Machine-learning estimates, not calculations

estimated HSE gives the C_O–C_O complex in zincite (ZnO) an E_b (positive means attraction) for (C_O–C_O)[+3] from C_O[+1] + C_O[+2] of 3.54 eV.

surrogate HSE gives La on Ga's site next to S on O's site in β-Ga2O3 in C2/m an E_b (positive means attraction) for (La_Ga–S_O)[0] from La_Ga[0] + S_O[0] of -0.24 eV.

ML-HSE gives Ag on La's site next to Si on O's site in rhombohedral LaAlO3 in R-3c (remark: shallow levels aren't counted) a (+4/+2) CTL above the VBM of 2.13 eV.

ML-predicted HSE predicts that the Mo_Hf–Nb_Hf complex in monoclinic HfO2 has an E_b (positive means attraction) for Fermi energy at mid-gap of -0.16 eV.

ML-HSE predicts that the C_S–Fe_Mo complex in molybdenite (MoS2) in P63/mmc (remark: shallow levels aren't counted) has a (0/-1) CTL above the VBM of 0.72 eV.

ML-predicted HSE predicts that the Ba_Zr–Hf_Zr complex in baddeleyite (ZrO2) (remark: shallow levels aren't counted) has a (+2/+1) CTL above the VBM of 0.28 eV.

ML-predicted HSE gives the Y_In–V_In complex in bixbyite In2O3 an E_b (positive means attraction) for Fermi energy at mid-gap of 0.33 eV.

surrogate HSE gives the N_O–F_i complex in corundum (Al2O3) an E_b (positive means attraction) for (N_O–F_i)[+1] from N_O[+1] + F_i[0] of 2.18 eV.

surrogate HSE predicts that the Ge_Si–K_Si complex in 4H-SiC in P63mc has an E_b (positive means attraction) for (Ge_Si–K_Si)[-1] from Ge_Si[0] + K_Si[-1] of 0.06 eV.

estimated HSE gives the Zn_Ga–K_i complex in zincblende GaAs in F-43m an E_b (positive means attraction) for (Zn_Ga–K_i)[0] from Zn_Ga[-1] + K_i[+1] of 0.42 eV.

estimated HSE predicts that the N_O–O_i complex in low quartz (SiO2) (remark: shallow levels aren't counted) has a (+2/+1) CTL above the VBM of 0.43 eV.

ML-estimated HSE predicts that a vacancy of C next to interstitial vanadium (V, which isn't a vacancy) in C in Fd-3m has an E_b (positive means attraction) for (V_C–vanadium_i)[-1] from V_C[-1] + vanadium_i[0] of 7.86 eV.

ML-r²SCAN gives interstitial Y diffusion in SnO2 in P42/mnm (rutile, charge state +3) a migration barrier of 1 eV.

ML-predicted HSE gives the P_Sr–Sr_i complex in tetragonal TiSrO3 an E_b (positive means attraction) for Fermi level at the host's own trapped hole's level of -2.61 eV.

ML-estimated HSE gives the Cl_Te–H_i complex in cubic ZnTe (remark: shallow levels aren't counted) a (0/-2) CTL above the VBM of 2.18 eV.

surrogate HSE predicts that the N_O–Sc_In complex in ZnGaInO4 in P2/m (alloy with ordered site occupancy) has an E_b (positive means attraction) for (N_O–Sc_In)[0] from N_O[0] + Sc_In[0] of -0.13 eV.

ML-HSE gives the Y–vacancy pair moving on the B sublattice in BN in F-43m (zinc-blende, charge state -3) a migration barrier of 3.82 eV.

ML-estimated r²SCAN predicts that interstitial Cd diffusion in GeO2 in P3121 (α-quartz, charge state +2) has a migration barrier of 0.31 eV.

ML-HSE predicts that F on the N site neighboring a vanadium interstitial in alpha-GaN has an E_b (positive means attraction) for (F_N–vanadium_i)[+4] from F_N[+2] + vanadium_i[+2] of -1.62 eV.

ML-predicted HSE predicts that Hf on Si's site next to interstitial N in diamond cubic Si in Fd-3m has an E_b (positive means attraction) for (Hf_Si–N_i)[+1] from Hf_Si[0] + N_i[+1] of 0.81 eV.

estimated HSE predicts that the Ta_Si–V_Si complex in sinoite (Si2N2O) has an E_b (positive means attraction) for (Ta_Si–V_Si)[+2] from Ta_Si[+1] + V_Si[+1] of 0.42 eV.

estimated HSE gives the P_La–O_i complex in hexagonal La2O3 (remark: shallow levels aren't counted) a (0/-2) CTL below the CBM of 1.29 eV.

ML-HSE predicts that Ag on Ti's site next to a vacancy of Ti in rutile TiO2 in P42/mnm has an E_b (positive means attraction) for Fermi energy at mid-gap of -0.62 eV.

ML-r²SCAN predicts that the Sb–vacancy pair moving on the Al sublattice in Al in Fm-3m (fcc) has a migration barrier of 0.87 eV.

estimated HSE gives Zn on Al's site next to interstitial O in wurtzite AlN in P63mc an E_b (positive means attraction) for (Zn_Al–O_i)[-3] from Zn_Al[-1] + O_i[-2] of -0.91 eV.

ML-estimated HSE predicts that Li on W's site next to Mg on W's site in 2H-WS2 in P63/mmc (remark: shallow levels aren't counted) has a (-2/-3) CTL above the VBM of 1.28 eV.

surrogate HSE gives the S_O–Sr_Hf complex in ordered Hf0.5Zr0.5O2 in Pc (alloy with ordered site occupancy) (remark: shallow levels aren't counted) a (-2/-3) CTL below the CBM of 0 eV.